Si–Ca–Al–O glass (16.6 at.% Si, 14.7 at.% Ca, 8.3 at.% Al and 60.4 at.% O) | ML-r²SCAN (remark: a learned potential made the glass) | static relative permittivity 8.1
Zr–Hf–O–N glass (28.5 at.% Zr, 9 at.% Hf, 37.5 at.% O and 25 at.% N) | ML-r²SCAN (remark: a learned potential made the glass) | static relative permittivity 27.8
GeTeSe glass (atomic ratio Ge:Te:Se = 8:5:87) | ML-r²SCAN (remark: a learned potential made the glass) | static relative permittivity 9.1
amorphous B58Si42 oxynitride with 40% N | ML-r²SCAN (remark: a learned potential made the glass) | static relative permittivity 4.56
amorphous Ni57Al25Bi18 oxide | ML-r²SCAN (remark: a learned potential made the glass) | static relative permittivity 14.3
Zn–In–Ga–Ge–O glass (15 at.% Zn, 12.5 at.% In, 7.9 at.% Ga, 6.3 at.% Ge and 58.2 at.% O) | ML-r²SCAN (remark: a learned potential made the glass) | static relative permittivity 13.0
amorphous Ni56P35Al9 oxide | ML-r²SCAN (remark: a learned potential made the glass) | static relative permittivity 7.8
Te–Bi–Hf–Ti–O glass (18.2 at.% Te, 6.5 at.% Bi, 6.2 at.% Hf, 3.4 at.% Ti and 65.6 at.% O) | ML-r²SCAN (remark: a learned potential made the glass) | static relative permittivity 20.6
GeSbTe glass (atomic ratio Ge:Sb:Te = 19:14:67) | ML-r²SCAN (remark: a learned potential made the glass) | static relative permittivity 35.9
Si–Ti–Ge–O glass (20 at.% Si, 8.3 at.% Ti, 5 at.% Ge and 66.7 at.% O) | ML-r²SCAN (remark: a learned potential made the glass) | static relative permittivity 5.91
Si–B–Na–Al–O glass (20.9 at.% Si, 11.7 at.% B, 2.2 at.% Na, 1.8 at.% Al and 63.3 at.% O) | ML-r²SCAN (remark: a learned potential made the glass) | static relative permittivity 4.11
Al–Na–Ta–Si–O glass (22.2 at.% Al, 9.9 at.% Na, 5.3 at.% Ta, 3.7 at.% Si and 58.9 at.% O) | ML-r²SCAN (remark: a learned potential made the glass) | static relative permittivity 8.4